Crystal & Method & Remark & Static relative permittivity ε$_r$ \\
\hline
amorphous Ta58Zn26Hf10Si6 oxide & ML-r2SCAN & a learned potential made the glass & 16.7 \\